A fitted model's guesses for real and hypothetical materials (not first-principles results)

ML-r²SCAN predicts that ordered Na0.4Li0.6YPF (P4/nmm, No. 129) has an estimated volume deformation potential of the minimum direct band gap of 1.05 eV.
ML-r²SCAN predicts that SmCrSe3 (Pnma) (remark: 4f levels left out) has an estimated volume deformation potential of the minimum direct band gap of 1.16 eV.
ML-r2SCAN+rVV10 gives La2GeTe4 (C2/m) an estimated volume deformation potential of the minimum direct band gap of 2.14 eV.
ML-r2SCAN+U predicts that ZnPdF5 (P-1, No. 2) has an estimated volume deformation potential of the minimum direct band gap of 0.09 eV.
ML-r2SCAN+rVV10 gives Nb3O6(PO4) (P-4m2, No. 115) an estimated volume deformation potential of the minimum direct band gap of -1.63 eV.
ML-r²SCAN predicts that SrPdO(AsO4) (C2/c) has an estimated volume deformation potential of the minimum direct band gap of 0.39 eV.
ML-r²SCAN predicts that Ba2CaWO6 (barium calcium tungstate) (Fm-3m, No. 225) has an estimated volume deformation potential of the minimum direct band gap of -1.63 eV.
ML-r2SCAN+rVV10 predicts that Zr6CuCl2O22 (P-42m, No. 111) has an estimated volume deformation potential of the minimum direct band gap of -0.99 eV.
ML-r²SCAN predicts that BaZnOS (barium zinc oxysulfide) (Pnma, No. 62) has an estimated volume deformation potential of the minimum direct band gap of -2.61 eV.
ML-r2SCAN+rVV10 predicts that ordered MgSnSb1.5As0.5 (I2_12_12_1, No. 24) has an estimated volume deformation potential of the minimum direct band gap of -4.47 eV.
ML-r2SCAN+rVV10 gives (NH4)2WO4 (C2/m, No. 12) an estimated volume deformation potential of the minimum direct band gap of -0.13 eV.
ML-r2SCAN+rVV10 gives Ni(NH3)2Cl2 (diamminenickel(II) chloride) (P-1, No. 2) an estimated volume deformation potential of the minimum direct band gap of 1.16 eV.
ML-r2SCAN+U gives Sc2NiPO6 (R3, No. 146) an estimated volume deformation potential of the minimum direct band gap of -1.28 eV.
ML-r2SCAN+U gives MnSi2B2O8 (P-3, No. 147) an estimated volume deformation potential of the minimum direct band gap of 2.80 eV.
ML-r2SCAN+rVV10 gives BaSrAlBi (F-43m, No. 216) an estimated volume deformation potential of the minimum direct band gap of 0.70 eV.
ML-r2SCAN+U predicts that Sc3O2(BO3) (Pbam, No. 55) has an estimated volume deformation potential of the minimum direct band gap of 0.50 eV.
ML-r²SCAN predicts that Mg2AsN3 (C2/c, No. 15) has an estimated volume deformation potential of the minimum direct band gap of -6.55 eV.
ML-r2SCAN+U predicts that LaIrO4 (I4_1/amd, No. 141) has an estimated volume deformation potential of the minimum direct band gap of 0.14 eV.
ML-r²SCAN gives Ba2MgS3 (P-3m1, No. 164) an estimated volume deformation potential of the minimum direct band gap of 1.34 eV.
ML-r2SCAN+U predicts that Mn3(As2O7)2 (P1, No. 1) has an estimated volume deformation potential of the minimum direct band gap of 0.87 eV.
ML-r²SCAN gives Au2(CN2)3 (R-3c, No. 167) an estimated volume deformation potential of the minimum direct band gap of 1.72 eV.
ML-r²SCAN predicts that Na3GaGeO5 (Pna2_1, No. 33) has an estimated volume deformation potential of the minimum direct band gap of -2.88 eV.
ML-r²SCAN gives Li2Si3O7 (Pbcm) an estimated volume deformation potential of the minimum direct band gap of -3.09 eV.
ML-r²SCAN gives Na3Fe(CN)6 (P2_1/c, No. 14) an estimated volume deformation potential of the minimum direct band gap of 0.39 eV.